Approximate values from a learned model for real and hypothetical materials (not simulated directly):

Calculations on amorphous Hf-Zr-Lu-Si-O-N (cation ratio Hf:Zr:Lu:Si = 51:29:12:8, N/(N+O) = 0.14) with ML-r2SCAN+rVV10 (remark: a learned potential made the glass) yield a formation energy of -3.36 eV/atom.